{"formula": "Zn2HgSbAt3", "sg": "Pmm2, No. 25", "case": "carriers: both", "xc": "ML-HSE06 with spin-orbit coupling where it matters", "effective mass of electrons [m₀]": 0.105}
{"formula": "PrGdO3", "sg": "R-3, No. 148", "xc": "ML-r²SCAN", "effective mass of electrons [m₀]": 0.67}
{"formula": "K10Hg10Se5I12Br8O15", "sg": "C2/c", "xc": "ML-r²SCAN", "effective mass of electrons [m₀]": 1.18}
{"formula": "Sr2GeWN4", "sg": "Pmn21, No. 31", "xc": "ML-r²SCAN", "effective mass of electrons [m₀]": 1.13}
{"formula": "Nd2IrO7As", "sg": "Cm, No. 8", "xc": "ML-r²SCAN+U", "effective mass of electrons [m₀]": 1.76}
{"formula": "B34H28O4", "sg": "C2/m, No. 12", "xc": "ML-r²SCAN+rVV10", "effective mass of electrons [m₀]": 5.4}
{"formula": "CoLaGeO6", "sg": "C2, No. 5", "xc": "ML-r²SCAN+U", "effective mass of electrons [m₀]": 10.6}
{"formula": "WCoFrCl4F3", "sg": "Cmm2, No. 35", "xc": "ML-r²SCAN+U+rVV10", "effective mass of electrons [m₀]": 27.5}